LiBa2Ga(CN2)4 in C2/c was studied in ML-r2SCAN meta-GGA (remark: without LO-TO splitting), where its highest zone-center phonon equals 2193 cm-1. Within ML-r2SCAN meta-GGA, KTi9Ta3C8O6 in P31m (remark: without LO-TO splitting) is found to have a highest zone-center phonon of 766 cm-1. PbOs2O2Cl6 in Immm was studied in ML-r2SCANh (remark: without LO-TO splitting), where its highest zone-center phonon equals 804 cm-1. Within ML-r2SCAN meta-GGA, Ac2LaAl6Cr3O18 in R3c (remark: without LO-TO splitting) is found to have a highest zone-center phonon of 819 cm-1. Ti2C in C2/m was studied in ML-r2SCAN meta-GGA (remark: without LO-TO splitting), where its highest zone-center phonon equals 669 cm-1. C32H24N6O2 in P-1 was studied in ML-r2SCAN+rVV10 (remark: without LO-TO splitting), where its highest zone-center phonon equals 3298 cm-1. Co2Se2S in R3m was studied in ML-r2SCAN+rVV10 (remark: without LO-TO splitting), where its highest zone-center phonon equals 365 cm-1. NaCa4(BO3)3 in P-1 was studied in ML-r2SCAN meta-GGA (remark: without LO-TO splitting), where its highest zone-center phonon equals 1339 cm-1. LuSI in P4/nmm was studied in ML-r2SCAN+rVV10 (remark: without LO-TO splitting), where its highest zone-center phonon equals 325 cm-1. LiVO3 in R3c was studied in ML-r2SCAN meta-GGA (remark: without LO-TO splitting), where its highest zone-center phonon equals 924 cm-1. Within ML-r2SCAN meta-GGA, Sr3SiSe3SO16 in Pna2_1 (remark: without LO-TO splitting) is found to have a highest zone-center phonon of 1138 cm-1. Within ML-r2SCAN meta-GGA, CaMn6As4 in P-6m2 (remark: without LO-TO splitting) is found to have a highest zone-center phonon of 261 cm-1. ZrOSe in P2_13 was studied in ML-r2SCAN meta-GGA (remark: without LO-TO splitting), where its highest zone-center phonon equals 523 cm-1. Within ML-r2SCANh, ZnHfN2 in P3m1 (remark: without LO-TO splitting) is found to have a highest zone-center phonon of 717 cm-1. Within ML-r2SCAN meta-GGA, NaGaGe3O8 in P-1 (remark: without LO-TO splitting) is found to have a highest zone-center phonon of 930 cm-1. Within ML-r2SCAN meta-GGA, Ba2Mg(BO3)2 in P2_1/c (remark: without LO-TO splitting) is found to have a highest zone-center phonon of 1287 cm-1. Within ML-HSE06 hybrid DFT, HgAl2Ni2O6 in P-31m (remark: without LO-TO splitting) is found to have a highest zone-center phonon of 747 cm-1. Within ML-r2SCAN meta-GGA, SrTi15O31 in P1 (remark: without LO-TO splitting) is found to have a highest zone-center phonon of 880 cm-1. Within ML-r2SCAN meta-GGA, MgMnNi15As6 in C2/m (remark: without LO-TO splitting) is found to have a highest zone-center phonon of 314 cm-1. BiHfF7 in P2_1 was studied in ML-r2SCAN meta-GGA (remark: without LO-TO splitting), where its highest zone-center phonon equals 625 cm-1. Within ML-r2SCAN+U, Li5Fe7O12 in P2/m (remark: without LO-TO splitting) is found to have a highest zone-center phonon of 642 cm-1. MgSiO3 in P-31m was studied in ML-r2SCAN meta-GGA (remark: without LO-TO splitting), where its highest zone-center phonon equals 841 cm-1. Within ML-r2SCAN+U, CuSrIrWO6 in F-43m (remark: without LO-TO splitting) is found to have a highest zone-center phonon of 821 cm-1. Mg30NiMnO32 in P4/mmm was studied in ML-r2SCAN+U (remark: without LO-TO splitting), where its highest zone-center phonon equals 637 cm-1. Within ML-r2SCANh, Na3Ta3OTe2F12 in P4/n (remark: without LO-TO splitting) is found to have a highest zone-center phonon of 830 cm-1. Cd2SiPb2SeO8 in R3 was studied in ML-HSEsol (remark: without LO-TO splitting), where its highest zone-center phonon equals 981 cm-1. Mg3Be2O5 in Immm was studied in ML-r2SCAN meta-GGA (remark: without LO-TO splitting), where its highest zone-center phonon equals 866 cm-1. Within ML-r2SCAN+U, Y2NiGeS6 in P2_1/c (remark: without LO-TO splitting) is found to have a highest zone-center phonon of 372 cm-1. Within ML-r2SCAN meta-GGA, ZnLaGa3O7 in P2_1 (remark: without LO-TO splitting) is found to have a highest zone-center phonon of 774 cm-1. CrTa2O5N in Cm was studied in ML-r2SCAN+U (remark: without LO-TO splitting), where its highest zone-center phonon equals 900 cm-1. Within ML-r2SCAN meta-GGA, SrFeGe in I4/mmm (remark: without LO-TO splitting) is found to have a highest zone-center phonon of 224 cm-1. AlZn2BP2O2 in R-3m was studied in ML-r2SCAN meta-GGA (remark: without LO-TO splitting), where its highest zone-center phonon equals 1053 cm-1.